Properties predicted by machine learning for real and hypothetical materials.

At the ML-r²SCAN+rVV10 and PBEsol level, SrGdCuSe3 (space group Pnma, No. 62) shows an ε∞ of 8.1. According to ML-r²SCAN and r²SCAN+rVV10, AsP3I12O4 (space group C2, No. 5) has an ε∞ of 5.04. According to ML-r²SCAN, CsSm2NiS4 (space group C2/m) has an ε∞ of 6.55. At the ML-HSE06 level, As5AcO6 (space group P4_2/nmc, No. 137) shows an ε∞ of 4.24.